Learned estimates of DFT results for known or invented materials (not simulated directly).

1. TiIr deposited on AlN(000-1): ML-r²SCAN with HSE06 band edges (remark: this method failed a lab check) Schottky barrier height for electrons 2.29 eV
2. Rh3Se8 on AlN(0001): ML-r²SCAN with HSE06 band edges (remark: this method failed a lab check) Schottky barrier height for electrons 1.77 eV
3. Ni2In deposited on InAs(001): ML-r²SCAN with HSE06 band edges (remark: this method failed a lab check) Schottky barrier height for electrons -0.37 eV
4. HfAl3 on diamond(111): ML-r²SCAN with HSE06 band edges (remark: this method failed a lab check) Schottky barrier height for electrons 4.23 eV